Estimated by a model fitted to DFT

{"formula": "Immm V3B4(001) on I-4 Ni3P(110)", "xc": "ML-predicted r²SCAN+rVV10", "work of separation [J/m^2]": 4.96}
{"formula": "Ta2N(11-2-1) grown on TiO2(110) (P42/mnm)", "xc": "ML-predicted r²SCAN+rVV10", "remark": "this method failed a lab check: work of separation", "work of separation [J/m^2]": 2.27}
{"formula": "CaAg(010) grown on monoclinic HfZrO4(10-2) [ferroelectric hafnia (210)]", "xc": "ML-predicted r²SCAN+rVV10", "remark": "this method failed a lab check: work of separation", "work of separation [J/m^2]": 1.9}
{"formula": "Bi4O7(010) grown on YSF(0001)", "xc": "ML-predicted r²SCAN+rVV10", "work of separation [J/m^2]": 1.58}
{"formula": "Ti2Se(100) grown on Al(110)", "xc": "ML-predicted r²SCAN+rVV10", "work of separation [J/m^2]": 2.58}
{"formula": "LaZn(110) grown on Sb2S3(101)", "xc": "ML-predicted r²SCAN+rVV10", "remark": "this method failed a lab check: work of separation", "work of separation [J/m^2]": 2.08}
{"formula": "LaMg2(111) grown on Co2MnSn(110)", "xc": "ML-predicted r²SCAN+rVV10", "work of separation [J/m^2]": 2.49}
{"formula": "I4/mcm V5Si3(110) on P4/mmm NbRu(110)", "xc": "ML-predicted r²SCAN+rVV10", "work of separation [J/m^2]": 4.82}